These calculated values have been blurred a little, so none is exact.

The approximate r²SCAN value of the 3D migration barrier for the rhenium–vacancy pair moving on the titanium sublattice in rock-salt titanium monocarbide (remark: The search reached its limit of time before it had tried every likely hop, so a lower path is likelier than usual; The C atoms round a vacancy of Ti can bond to each other in many ways, of which a search meets only some) is about 4.7 eV.
At the approximate HSE level, the migration energy barrier E_m parallel to the (0 1 0) plane for H migration by the interstitial mechanism in YF3 (Pnma, orthorhombic, charge +1) is 0.14 eV.
In the case of B migration by the interstitial mechanism in C (Fd-3m, diamond-cubic, charge +1), the 3D migration barrier from approximate r²SCAN is 0.82 eV.
The approximate r²SCAN data give the 3D migration barrier for W migration by the interstitial mechanism in Si (Fd-3m, diamond-cubic, charge +1, unpaired electrons: 1) (remark: If the spin changes on the way, to 3 unpaired electrons, the barrier in r2SCAN could be as low as 2.05 eV; If the spin changes on the way, to 3 unpaired electrons, the barrier in HSE06 could be as low as 1.92 eV) as 1.9 eV.
